1. Cr4FeNaSe8 (No. 216), 300 K: ML-r2SCAN cutoff frequency for 90% of the phonon heat transport 98 1/cm
2. Ni3In2TaPm6B8 (No. 6): ML-r2SCAN L* (CIELAB colour) 75.9